Approximate values from a learned model for possibly hypothetical materials.

## monoclinic Sn2CdAg4Se7 (space group Cc, #9)
an ML model of an optimally tuned hybrid with spin-orbit coupling results
predicted band gap: 0.97 eV

## K2Ca2(CO3)3 (space group C2/c)
ML-r2SCAN results
predicted band gap: 5.45 eV

## triclinic ordered Rb0.5Na0.5FeC2O6 (space group P-1, #2)
ML-r2SCAN+U results
K0: 52 GPa

## crystalline RuW on amorphous HfO2
ML-r2SCAN results
remark: a learned potential made the glass
unrelaxed work of adhesion: 2.66 J/m²

## cubic lanthanum monoarsenide (LaAs) (space group F-43m, #216), (110) slab
ML-r2SCAN+rVV10 results
ionization energy: 3.96 eV

## junction between ZnSe and InAlP (6.25% In), coherently strained to (001)-oriented GaP
ML-HSE06 with spin–orbit coupling results
remark: this method failed a lab check
valence band offset Ev(ZnSe) − Ev(In0.0625Al0.9375P): 0.19 eV

## cubic titanium cobalt antimonide (TiCoSb) (space group F-43m, #216), tin-on-antimony substitution (Sn_Sb)
ML-r2SCAN with HSE06 band edges results
remark: further charges may be stable
(0/-) CTL above the VBM: 0.05 eV

## amorphous Al0.74Ge0.21Sc0.05O1.6
ML-r2SCAN results
remark: a learned potential made the glass
form. energy: -2.91 eV atom⁻¹

## KTh2(AsO4)3 (space group C2/c)
ML-PBEsol results
K0: 86 GPa

## Fm-3m Ca(110) on Fm-3m LiBr(100)
ML-r2SCAN+rVV10 with HSE06 band edges results
remark: this method failed a lab check
n-type barrier height: 1.42 eV

## amorphous Zr53W35Mo12
ML-r2SCAN results
remark: a learned potential made the glass
energy of formation from the elements: 0.24 eV atom⁻¹

## amorphous Si0.7Al0.24Ta0.06O1.91
ML-r2SCAN results
remark: a learned potential made the glass
form. energy: -2.94 eV atom⁻¹

## Cu20Zn3B6 (space group Fm-3m)
ML-PBEsol results
resistivity ρ at 300 K: 20.4 μΩ cm

## monoclinic BiAsTe3 (space group P21/m, #11), arsenic vacancy defect (Vac_As)
ML-HSE06 results
remark: further charges may be stable
(+/0) CTL above the VBM: 0.34 eV

## trigonal VGeS3 (space group P-3, #147)
ML-HSE06 results
predicted band gap: 1.66 eV

## amorphous W0.1As0.08Te0.3Se0.52
ML-r2SCAN+rVV10 results
remark: a learned potential made the glass
energy of formation from the elements: -0.08 eV atom⁻¹